Machine-learning estimates, not calculations

lanthanum aluminate (R-3c, rhombohedral), W_i migration, rhombohedral, +1 charge state | ML-estimated r²SCAN | migration barrier 2.32 eV
hafnium oxide (P21/c, monoclinic), Ba_i migration, monoclinic, +2 charge state | estimated r²SCAN | migration barrier 2.13 eV
indium oxide (Ia-3, cubic), Ti_i migration, bixbyite, +2 charge state | estimated r²SCAN | migration barrier 1.66 eV
silicon carbide (P63mc, hexagonal), migration of the La_C–V_C pair, 4H, +3 charge state | ML-predicted r²SCAN | migration barrier 5.54 eV
calcium fluoride (Fm-3m, cubic), Ge_i migration, fluorite-type, +4 charge state | ML-predicted r²SCAN | migration barrier 2.42 eV
SiO2 (P3221), Hf migration by the interstitial mechanism, α-quartz, charge +1 | estimated r²SCAN | migration barrier 1 eV
zirconium silicate (I41/amd, tetragonal), Sn_i migration, zircon-type, +4 charge state | ML-HSE | migration barrier 1.25 eV
aluminum arsenide (F-43m, cubic), Co_i migration, zinc-blende, neutral | ML-r²SCAN | migration barrier 0.44 eV
beryllium oxide (P63mc, hexagonal), Hf_i migration, wurtzite, +4 charge state | ML-predicted r²SCAN | migration barrier 2.6 eV
SiGe (F-43m), Mn migration by the interstitial mechanism, ordered zinc-blende, charge +2 | estimated r²SCAN | migration barrier 0.76 eV
cuprous oxide (Pn-3m, cubic), Si_i migration, cuprite, neutral | estimated r²SCAN | migration barrier 0.67 eV
gallium phosphide (F-43m, cubic), Pt_i migration, zinc-blende, +1 charge state | ML-HSE | migration barrier 0.58 eV